According to ML-r2SCAN, the (101) surface plane of Be1 Hf2 N4 Sr1 [Cmcm, no. 63] has a valence band maximum below the vacuum level of 3.72 eV.
At the ML-r2SCAN level, the (310) surface plane of C2 Ga1 P1 Si2 [Cmc2₁, no. 36] shows a valence band maximum below the vacuum level of 5.45 eV.